Surrogate-model predictions for real and hypothetical materials (not simulated directly):

We ran ML-r2SCAN on a neutral V vacancy in Ti2VC3 (space group C2/m) (V-rich) and found that its E_f is 5.31 eV.